Machine-learning estimates, not calculations

We ran ML-estimated DFT-HSE06 on the Mo_Ga–Ba_Ga pair in GaN and found that its complex binding energy (Fermi energy at the valence band edge, > 0 is attractive) is -0.15 eV.
When Mg on Si's site next to interstitial Cl in 4H-SiC [P63mc] is calculated with ML-estimated DFT-HSE06, the complex binding energy ((Mg_Si–Cl_i)^{0} from Mg_Si^{-} + Cl_i^{+}, > 0 is attractive) is 1.61 eV.
We ran estimated DFT-HSE06 on the Se_O–C_O pair in corundum (Al2O3) and found that its complex binding energy ((C_O–Se_O)^{0} from C_O^{0} + Se_O^{0}, > 0 is attractive) is 1.3 eV.
We ran ML-DFT-HSE06 on Se on O's site next to Ti on Hf's site in HfZrO4 [Pc] (an ordered alloy) and found that its complex binding energy (neutral pair from neutral constituents, > 0 is attractive) is 0.74 eV.